Machine-learning estimates for known or invented materials (not calculations):

ML-r2SCAN+rVV10 run on amorphous Ga53In25Sn22 oxide (remark: a learned potential made the glass) finished: formation energy = -1.89 eV atom⁻¹
ML-DFT (r2SCAN) run on hexagonal BeSiTi (P6̄m2, no. 187) finished: αV/3 at 300 K = 7.7 ppm/°C
ML-DFT (r2SCAN) run on rhombohedral Ca₆Ga₂₁Ge₇Zn₅ (R3m, no. 160), (0001)-oriented surface finished: surface formation energy = 0.68 J/m²
ML-DD-r2SCANH with spin-orbit coupling run on orthorhombic O₅Sr₂Y₂ (Cmcm, no. 63) finished: estimated band gap Eg = 6.13 eV